Approximate values from a learned model for possibly hypothetical materials

Calculations on amorphous Si63N37 at 2.608 g/cm³ with ML-r2SCAN+rVV10 (remark: a learned potential made the glass) yield a Young's modulus E of 172 GPa. Calculations on an InxGa1−xAs (x = 0.5625)/In0.375Al0.625As0.6875Sb0.3125 heterostructure, (001) orientation, at the in-plane lattice constant of AlAs0.9375P0.0625 with ML-HSE06 + spin-orbit coupling (remark: this method failed a lab check) yield a conduction band offset (second layer relative to the first layer) of 0.6 eV. Calculations on amorphous Hf0.4Si0.32Ba0.28O0.688N0.688 with ML-r2SCAN (remark: a learned potential made the glass) yield an ε_s of 15. Calculations on amorphous Si58Ta42 oxide with ML-r2SCAN (remark: a learned potential made the glass) yield a per-atom formation energy of -2.9 eV per atom. With ML-r2SCAN, we obtain for As4Rh4TiZr2 (space group #113) an intrinsic resistivity at 300 K of 106 uOhm cm. Calculations on Pm-3m YPt3(100) on P-3m1 La2O2S(0001), fit 3 with ML-r2SCAN+rVV10 (remark: this method failed a lab check) yield an ideal work of separation of 1.6 J m-2. With ML-r2SCAN, we obtain for C4Si4Ti7 (101) (space group #71) an E_vac − E_F of 4.0 eV. Calculations on MgSbZr (space group #129) with ML-r2SCAN+rVV10 yield a predicted E_gap of 0.0 eV. With ML-r2SCAN, we obtain for N4O3Si3Y2 melilite (001) a VBM depth below vacuum of 3.9 eV. Calculations on a rhodium monoarsenide/cadmium sulfide (0001) Schottky contact with ML-r2SCAN with HSE06 band edges (remark: this method failed a lab check) yield an n-type barrier height of 0.4 eV. With ML-r2SCAN+rVV10, we obtain for amorphous 58WO3-22SiO2-20MgO (mol%) (remark: a learned potential made the glass) a material density of 4.8 g/cm^3. With ML-r2SCAN+rVV10, we obtain for indium(101)/monolayer zirconium diselenide a rigid work of separation of 0.6 J m-2. Calculations on copper(001)/magnesium fluoride (101) with ML-r2SCAN+rVV10 (remark: this method failed a lab check) yield an ideal work of separation of 0.5 J m-2. Calculations on Be3Ti5 (space group #123) with ML-r2SCAN+D3 yield a shear modulus G of 68 GPa. With ML-HSE06 + spin-orbit coupling, we obtain for a gallium arsenide/InxAl1−xP (x = 0.875) heterostructure, (001) orientation, at the in-plane lattice constant of AlAs0.25P0.75 (remark: this method failed a lab check) a valence band offset (first layer relative to the second layer) of 0.4 eV. Calculations on the interface between Rh3La and a-ZrO2 with ML-r2SCAN (remark: a learned potential made the glass; this method failed a lab check) yield an EWF of 3.9 eV. Calculations on the AlInP2(112) [zincblende (110)]/boron phosphide (100) heterointerface, lattice match 2 with ML-r2SCAN+rVV10 with HSE06 band edges yield a valence band offset (film relative to the substrate) of -0.4 eV. With ML-r2SCAN, we obtain for Mn18Pd12Pt9Zr (space group #156) an intrinsic resistivity at 300 K of 32 uOhm cm. With ML-G0W0 with spin-orbit coupling, we obtain for Cl2HOP (space group #62) a predicted E_gap of 8.6 eV. Calculations on monolayer BiOCl on Cd(0001) with ML-r2SCAN+rVV10 yield a rigid work of separation of 0.3 J m-2. With ML-r2SCAN, we obtain for amorphous 76.7SnO2-11.1Ga2O3-12.2MgO (mol%) (remark: a learned potential made the glass) an ε_s of 14. Calculations on Ag3Au15Ba3Cs2 (0001) (space group #160) with ML-r2SCAN+rVV10 yield a surface energy γ of 0.3 J m-2. With ML-r2SCAN+rVV10, we obtain for NpGeTe2 (space group R-3m) an E_f of -0.7 eV per atom. Calculations on BGa4Sb5 (space group #115) with ML-r2SCAN yield a shear modulus G of 40 GPa. Calculations on P at the S position in Ga7S10 (space group #155) with ML-HSE06 (remark: further charges may be stable) yield a (+/0) charge transition level above the VBM of 0.7 eV. Calculations on a dilute Ge solute in Ru (space group #194) with ML-r2SCAN yield a solution energy referenced to the solute's elemental chemical potential of 0.2 eV. Calculations on BiF3N (space group #15) with ML-r2SCAN yield an electron band mass of 4 m_e. Calculations on Al2Mn6N (space group #225) with ML-r2SCAN, quasi-harmonic to first order yield a mean linear thermal expansion coefficient at 300 K from r2SCAN of 13 ppm/°C. Calculations on AgF8SrZn2 (space group #82) with ML-r2SCAN yield a Tr(κ_L)/3 of the isotopically pure material at 300 K (BTE, r2SCAN functional) of 1.1 W/mK. With ML-r2SCAN, we obtain for CsNaSe (102) (space group #129) a VBM depth below vacuum of 3.4 eV. Calculations on an O vacancy in BiLaO2S (space group #8) with ML-DD-RSH-CAM (remark: further charges may be stable) yield a (+/0) charge transition level above the VBM of 2.4 eV. Calculations on amorphous 46.1Al2O3-21.9SiO2-21.9TiO2-10.2Sc2O3 (mol%) with ML-HSE06 (remark: a learned potential made the glass) yield a predicted bandgap with tail states of 4.6 eV.